Properties predicted by machine learning for known or invented materials (not calculations):

| formula | theory | remark | hole barrier from the first layer into the second [eV] |
|---|---|---|---|
| Zn0.875Cd0.125Se0.1875Te0.8125–InGaAs (In content 62.5%) heterointerface, (110) orientation, at the in-plane lattice constant of InP | ML-HSE06+SOC | this method failed a lab check | -0.06 |
| GaSb/In0.5625Al0.4375Sb on GaAs0.5Sb0.5(110) | ML-HSE06+SOC | this method failed a lab check | -0.03 |